# Estimates from a network trained on simulations for real and hypothetical materials

We ran ML-r²SCAN+rVV10 on Fe(110) bonded to orthorhombic perovskite-type SrSnO3(001) (remark: this method failed a lab check) and found that its ideal work of separation is 2.56 J m⁻².
When Ir(111) bonded to rock salt-type HfC(110) is calculated with ML-r²SCAN+rVV10 (remark: this method failed a lab check), the ideal work of separation is 5.10 J m⁻².
We ran ML-r²SCAN+rVV10 on Zr(0001) on WO3(010) (monoclinic tungsten trioxide structure) (remark: this method failed a lab check) and found that its ideal work of separation is 3.77 J m⁻².
When Pt(111) on Hf-ended HfB2(0001) (aluminium diboride structure) is calculated with ML-r²SCAN+rVV10 (remark: this method failed a lab check), the ideal work of separation is 6.13 J m⁻².